Ga8O16Pb3Pd (P21), neutral vacancy on the oxygen sublattice, μ_O at the O-rich limit; ML-r2SCAN; formation energy: 3.40 eV
Ba3PbS6U (R-3c), neutral vacancy on the sulfur sublattice, μ_S at the S-rich limit; ML-r²SCAN+rVV10; formation energy: 3.83 eV